Machine-learning estimates (not calculations)

Crystal, Space group, System, Theory, Heat-capacity-weighted anharmonic linewidth (% of frequency)
cubic Al1 As8 B7, "F-43m, no. 216", at T = 300 K, ML-r²SCAN+rVV10, 0.14
orthorhombic Al6 Ba1 O4 Se8 Sr2, "Ama2, no. 40", at T = 300 K, ML-r2SCAN, 2.33
triclinic magnesium titanium platinum oxide Mg8TiPtO12, "P-1, no. 2", at T = 300 K, ML-r2SCAN, 1.33
tetragonal copper chromium titanium oxide CuCrTiO6, "P4_2nm, no. 102", at T = 300 K, ML-r2SCAN, 4.80